## InTaO4 (−111) (wolframite type)–Bi (0001) interface
ML-r2SCAN+rVV10 with HSE06 band edges results
Schottky barrier to the conduction band: 2.02 eV

## TeO2 (101) (paratellurite type)–Os (0001) interface
ML-r2SCAN+rVV10 with HSE06 band edges results
Schottky barrier to the conduction band: 1.97 eV

## Y2SiO5 (001) (X2 oxyorthosilicate type)–Ni (001) interface
ML-r2SCAN+rVV10 with HSE06 band edges results
Schottky barrier to the conduction band: 3.26 eV

## Pt(111) on Y2Si2O7(111) (thortveitite structure)
ML-r2SCAN+rVV10 with HSE06 band edges results
Schottky barrier to the conduction band: 3.35 eV

## SnO2 (101) (rutile type)–Cr (110) interface
ML-r2SCAN+rVV10 with HSE06 band edges results
Schottky barrier to the conduction band: -0.37 eV

## AlN (11−20) (wurtzite type)–Rh (001) interface
ML-r2SCAN+rVV10 with HSE06 band edges results
Schottky barrier to the conduction band: 3.32 eV

## LiF (110) (rock salt type)–Ir (001) interface
ML-r2SCAN+rVV10 with HSE06 band edges results
Schottky barrier to the conduction band: 6.36 eV

## La2SiO5 (100) (X1 oxyorthosilicate type)–Sn (100) interface
ML-r2SCAN+rVV10 with HSE06 band edges results
Schottky barrier to the conduction band: 2.58 eV

## Bi(0001) on LaInO3(100) (orthorhombic perovskite structure)
ML-r2SCAN+rVV10 with HSE06 band edges results
Schottky barrier to the conduction band: 1.63 eV

## BaO-terminated BaZrO3 (001) (cubic perovskite type)–Cd (0001) interface
ML-r2SCAN+rVV10 with HSE06 band edges results
Schottky barrier to the conduction band: 1.84 eV

## CaF2 (111) (fluorite type)–Ce (001) interface
ML-r2SCAN+rVV10 with HSE06 band edges results
Schottky barrier to the conduction band: 2.11 eV

## NaCl (110) (rock salt type)–Y (0001) interface
ML-r2SCAN+rVV10 with HSE06 band edges results
Schottky barrier to the conduction band: 1.15 eV